Estimates, from a fitted model

ML-estimated atomic volume [Å³]:
K6AgSe2I3 = 37.5
CsSi₂Pt₃P₆O₂₅ = 13.16
Pt₃B₂₈ = 7.66
NaMo6H13 = 8.17
Gd₂NiSe₂O₂ = 17.48
NaCa2Fe5Ge8O24 (C2/m) = 11.67
K₂Sr₃V₂Te₇Cl₄ = 31.5
TmBPt₃ = 15.12
Ba₅As₃H = 32.9
Al₄Zn₃MoO₁₂ = 10.59
Ba₃NaScB₄O₁₁ = 13.21
La3Zn2Sb6 = 27.7
Pr₆Sb₂Ni = 29.2
AgYGeS₄ = 22.1
orthorhombic K₂Cd₃Ge₂Se₈ (Aea2, orthorhombic) = 28.7
Ti2Ga2As3 = 17.83